Estimates for ideal, clean interfaces

compound, functional, work of separation [J/m²]
orthorhombic Ti9Se2(100) deposited on tetragonal MnIr(110), surrogate r2SCAN+rVV10, 4.53
P63/mmc Be(10-11) on Fm-3m HoTe(100), surrogate r2SCAN+rVV10, 1.57